- Bi on InGaAs2(001): ML-r2SCAN interfacial energy per unit area (γ_int) 0.55 J m⁻²
- Ba₂Cu₂PtO₆ [R3̄m]: ML-HSE06 estimated band gap E_g 2.04 eV